Properties predicted by machine learning for materials that may not exist

## SrCr5S8 [#8]
ML-r2SCAN+SOC results
r2SCAN band gap with spin-orbit coupling: 0.50 eV